Surrogate-model predictions

diamond cubic Si [Fd-3m], As on Si's site next to interstitial vanadium (V, which isn't a vacancy); ML-HSE06; binding energy (positive if they attract) (As_Si(+1) + vanadium_i(0) + e⁻ → As_Si–vanadium_i(0)): 0.49 eV
wurtzite aluminium nitride, N self-interstitial adjacent to vanadium at an interstitial site; ML-HSE06; binding energy (positive if they attract) (N_i(-1) + vanadium_i(+1) → N_i–vanadium_i(0)): 2.52 eV
cubic Sc2O3 [Ia-3], P on O's site next to Zr on Sc's site; ML-predicted HSE06; binding energy (positive if they attract) (between neutral defects): 3.23 eV
zinc-blende ZnS [F-43m], Hf on Zn's site next to O on S's site; surrogate HSE06; binding energy (positive if they attract) (between neutral defects): 0.55 eV
zinc blende indium monophosphide, (Mo_In–Zn_In) defect complex; estimated HSE06; binding energy (positive if they attract) (Mo_In(+1) + Zn_In(-1) → Mo_In–Zn_In(0)): 0.31 eV
alpha-quartz silicon(IV) oxide, (P_Si–Naᵢ) defect complex; ML-estimated HSE06; binding energy (positive if they attract) (P_Si(-1) + Na_i(+1) → P_Si–Na_i(0)): 1.98 eV
4H-carborundum, (Ba_Si–Liᵢ) defect complex; ML-estimated HSE06; binding energy (positive if they attract) (Ba_Si(+1) + Li_i(+1) → Ba_Si–Li_i(+2)): 0.49 eV
CuAu-type In₀.₅Ga₀.₅As, (Mg_Ga–Niᵢ) defect complex, an ordered alloy; ML-estimated HSE06; binding energy (positive if they attract) (Fermi level at mid-gap): 0.39 eV